Surrogate-model predictions

- La(111) on Mo2C(111): estimated r²SCAN+rVV10 (remark: this method has passed no lab check, and failed one on pairs that react) work of separation (WoS) 3.05 J/m2
- Ta2Se(001) on a Pr2O2Te(103) substrate: estimated r²SCAN+rVV10 (remark: this method failed a lab check: work of separation) work of interfacial separation 0.5 J/m2
- MgAg(110) on an InGaO3(10-12) substrate: estimated r²SCAN+rVV10 (remark: this method failed a lab check: work of separation) work of interfacial separation 2.21 J/m2
- BaGeF6(10-10) on a Rb2TeCl6(100) substrate: estimated r²SCAN+rVV10 work of interfacial separation 0.44 J/m2